Estimated by a model fitted to DFT

Within surrogate r2SCAN+rVV10, a film of tetragonal SrS2(001) on cubic BP(100) is found to have a work of separation (WoS) of 2.87 J/m².
a film of 3C-Ag(110) on hexagonal AgCoO2(10-10) was studied in surrogate r2SCAN+rVV10 (remark: this method failed a lab check: work of separation), where its work of separation (WoS) equals 1.21 J/m².
Fd-3m LuRh2(111) on Fm-3m Ac(111) was studied in surrogate r2SCAN+rVV10, where its work of separation (WoS) equals 3.5 J/m².
a film of D8m W5Si3(110) on cubic HfRu(100) was studied in surrogate r2SCAN+rVV10, where its work of separation (WoS) equals 4.94 J/m².
P63/mmc Tc(10-10) on Pm-3m MgAg(100) was studied in surrogate r2SCAN+rVV10, where its work of separation (WoS) equals 2.82 J/m².
Within surrogate r2SCAN+rVV10, P63mc InN(11-20) on P3121 BaZnO2(01-12) is found to have a work of separation (WoS) of 1.66 J/m².
Cr(110) bonded to zinc blende-structured BN(110) was studied in surrogate r2SCAN+rVV10 (remark: this method failed its lab check), where its interfacial cleavage energy equals 3.18 J/m².
a film of hexagonal MgB2(10-11) on cubic YPt3(100) was studied in surrogate r2SCAN+rVV10, where its work of separation (WoS) equals 3.95 J/m².
a film of TaN(11-20) [P-6m2] on cubic LiCl(100) was studied in surrogate r2SCAN+rVV10 (remark: this method failed a lab check: work of separation), where its work of separation (WoS) equals 0.7 J/m².
Within surrogate r2SCAN+rVV10, Cmcm ZrGe2(021) on Fm-3m Pd(111) is found to have a work of separation (WoS) of 3.35 J/m².
a film of rutile-type RuO2(110) on cubic Fe(100) was studied in surrogate r2SCAN+rVV10, where its work of separation (WoS) equals 3.18 J/m².
P6222 TaGe2(0001) on P42/mnm CoGa3(111) was studied in surrogate r2SCAN+rVV10, where its work of separation (WoS) equals 2.32 J/m².
Within surrogate r2SCAN+rVV10, a film of hexagonal CuS(0001) on monoclinic PbTi3O7(001) (remark: this method failed a lab check: work of separation) is found to have a work of separation (WoS) of 0.85 J/m².
a film of cubic Li2S(110) on rhombohedral BaTiO3(11-20) was studied in surrogate r2SCAN+rVV10, where its work of separation (WoS) equals 1.24 J/m².
Within surrogate r2SCAN+rVV10, a film of cubic AcH2(110) on monoclinic Ga2O3(100) (remark: this method failed a lab check: work of separation) is found to have a work of separation (WoS) of 1.16 J/m².
Sn(100) on ZnO(11−20) (wurtzite structure) was studied in surrogate r2SCAN+rVV10 (remark: this method failed a lab check: a work of adhesion's change between two substrates), where its interfacial cleavage energy equals 0.88 J/m².